RuRb₁₇I₁₃Br₈ in Pmmm was studied in ML-r2SCAN+rVV10, where its effective mass (holes) equals 10.8 m₀.
Within ML-r2SCAN+rVV10, C₅H₁₂CuIN₂Sb in P1̄ is found to have an effective mass (holes) of 8.3 m₀.
thallic fluoride (TlF₃) in C2/m was studied in ML-r2SCAN+rVV10, where its effective mass (holes) equals 5.2 m₀.
Cd₂Ca₂P₃ in C2/m was studied in ML-r2SCAN meta-GGA, where its effective mass (holes) equals 0.44 m₀.